Estimates for ideal, clean interfaces

Crystal & Method & Remark & Work of separation (WoS) [J/m^2] \\
\hline
Bi$_{2}$Ir$_{2}$O$_{7}$(110) on a CrO$_{2}$(100) substrate & ML-estimated r2SCAN+rVV10 & - & 1.43 \\
PtSn(10-11) on a SrZnO$_{2}$(100) substrate & ML-estimated r2SCAN+rVV10 & this method failed a lab check: work of separation & 1.09 \\